According to ML-DFT (r2SCAN), NH₄BPO₄Cl in P2₁3 has an estimated dE_g^dir/d ln V of -4.81 eV.

According to ML-r2SCAN+rVV10, Tl₃AsS₃ in R3m has an estimated dE_g^dir/d ln V of 3.59 eV.

According to ML-DFT (r2SCAN), Ca₄Zn₃F₁₄ in P6̄2m has an estimated dE_g^dir/d ln V of -3.45 eV.

According to ML-DFT (r2SCAN), BaSc₂SnO₆ in R3 has an estimated dE_g^dir/d ln V of -5.53 eV.

According to ML-r2SCAN+U, Ni₃MnO₄ in Cmmm has an estimated dE_g^dir/d ln V of -2.53 eV.

According to ML-DFT (r2SCAN), MgSi(LaO₃)₂ in R3̄ has an estimated dE_g^dir/d ln V of -0.73 eV.

At the ML-r2SCAN+U level, Ni₃Ag₃MoH₇F₆ in I4/mmm shows an estimated dE_g^dir/d ln V of -0.60 eV.

At the ML-r2SCAN+U level, Rb₂Pt₂O₃ in P2₁/c shows an estimated dE_g^dir/d ln V of -1.55 eV.

At the ML-r2SCAN+rVV10 level, Na₂GeSe₃ in P1̄ shows an estimated dE_g^dir/d ln V of 0.19 eV.

According to ML-DFT (r2SCAN), RhBiSe₃ in Pnma has an estimated dE_g^dir/d ln V of 1.00 eV.

At the ML-DFT (r2SCAN) level, AgSb₅O₁₃ in Cmcm shows an estimated dE_g^dir/d ln V of -2.11 eV.

According to ML-r2SCAN+rVV10, C₂₂H₁₆Ir₂O₂ in P1̄ has an estimated dE_g^dir/d ln V of 0.31 eV.

At the ML-r2SCAN+U level, NiRhNbO₆ in P4₂nm shows an estimated dE_g^dir/d ln V of 1.41 eV.

At the ML-DFT (r2SCAN) level, PbP₇ in P2₁/c shows an estimated dE_g^dir/d ln V of 1.93 eV.

At the ML-r2SCAN+U level, ZrVGe2O7 in C2 shows an estimated dE_g^dir/d ln V of 1.50 eV.

At the ML-r2SCAN+rVV10 level, BiAgS2 in Pnma shows an estimated dE_g^dir/d ln V of -0.05 eV.